Q: What does ML-r2SCAN+rVV10 give for Ti(0001) on Mo2C(101) (ζ-Fe2N structure) (remark: this method failed a lab check)?
A: The work of separation is 5.29 J/m².

Task: estimate the ML-r2SCAN+rVV10 result for NiAl(110) on SiO2(101) (α-cristobalite structure) (remark: this method failed a lab check).
Answer: work of separation 0.23 J/m²

Task: estimate the ML-r2SCAN+rVV10 result for the KBr(110)–In(101) interface (remark: this method failed a lab check).
Answer: work of separation 0.29 J/m²

Q: What does ML-r2SCAN+rVV10 give for the Li3PO4(010)–In(101) interface (remark: this method failed a lab check)?
A: The work of separation is 0.36 J/m².

Task: estimate the ML-r2SCAN+rVV10 result for AgMg(110) on BeO(11−20) (wurtzite structure) (remark: this method failed a lab check).
Answer: work of separation 0.57 J/m²

Task: estimate the ML-r2SCAN+rVV10 result for Nb(110) on MgWO4(010) (wolframite structure) (remark: this method failed a lab check).
Answer: work of separation 1.48 J/m²

Task: estimate the ML-r2SCAN+rVV10 result for the WO3(−101)–Mg(0001) interface (remark: this method failed a lab check).
Answer: work of separation 1.93 J/m²

Q: What does ML-r2SCAN+rVV10 give for the YVO4(110)–TiN(001) interface (remark: this method failed a lab check)?
A: The work of separation is 1.03 J/m².

Q: What does ML-r2SCAN+rVV10 give for the Ru-terminated RuSi(111)–Ag(111) interface (remark: this method failed a lab check)?
A: The work of separation is 2.34 J/m².

Q: What does ML-r2SCAN+rVV10 give for the zinc blende-structured BN(110)–Pd(111) interface (remark: this method failed a lab check)?
A: The work of separation is 1.73 J/m².

Q: What does ML-r2SCAN+rVV10 give for the HfC(110)–Pd(111) interface (remark: this method failed a lab check)?
A: The work of separation is 4.63 J/m².

Task: estimate the ML-r2SCAN+rVV10 result for Ag(111) on SiO2(0001) (quartz structure) (remark: this method failed a lab check).
Answer: work of separation 0.31 J/m²

Q: What does ML-r2SCAN+rVV10 give for the Ti2N(111)–Ba(110) interface (remark: this method failed a lab check)?
A: The work of separation is 1.31 J/m².

Q: What does ML-r2SCAN+rVV10 give for the SnO2(100)–Mg(0001) interface (remark: this method failed a lab check)?
A: The work of separation is 3.33 J/m².

Task: estimate the ML-r2SCAN+rVV10 result for CuPd(110) on WSi2(001) (molybdenum disilicide structure) (remark: this method failed a lab check).
Answer: work of separation 3.95 J/m²

Q: What does ML-r2SCAN+rVV10 give for Al(001) on Ta2C(01−12) (anti-CdI2 structure) (remark: this method failed a lab check)?
A: The work of separation is 3.42 J/m².

Task: estimate the ML-r2SCAN+rVV10 result for the Ti5Si3(10−10)–Os(0001) interface (remark: this method failed a lab check).
Answer: work of separation 5.09 J/m²

Q: What does ML-r2SCAN+rVV10 give for In(101) on Ca-ended CaSnO3(010) (orthorhombic perovskite structure) (remark: this method failed a lab check)?
A: The work of separation is 0.71 J/m².

Task: estimate the ML-r2SCAN+rVV10 result for the ε-TaN-structured TaN(11−20)–Pd(111) interface (remark: this method failed a lab check).
Answer: work of separation 2.60 J/m²

Task: estimate the ML-r2SCAN+rVV10 result for the Al-terminated Ti2AlN(0001)–Hf(0001) interface (remark: this method failed a lab check).
Answer: work of separation 3.62 J/m²

Task: estimate the ML-r2SCAN+rVV10 result for the SrSnO3(001)–CuZn(110) interface (remark: this method failed a lab check).
Answer: work of separation 1.45 J/m²

Task: estimate the ML-r2SCAN+rVV10 result for the Sn-terminated Zr2SnC(0001)–Pt(111) interface (remark: this method failed a lab check).
Answer: work of separation 3.75 J/m²

Task: estimate the ML-r2SCAN+rVV10 result for the PdSi(111)–CuZn(110) interface (remark: this method failed a lab check).
Answer: work of separation 2.56 J/m²

Task: estimate the ML-r2SCAN+rVV10 result for the 4H-structured SiC(11−20)–K(110) interface (remark: this method failed a lab check).
Answer: work of separation 0.98 J/m²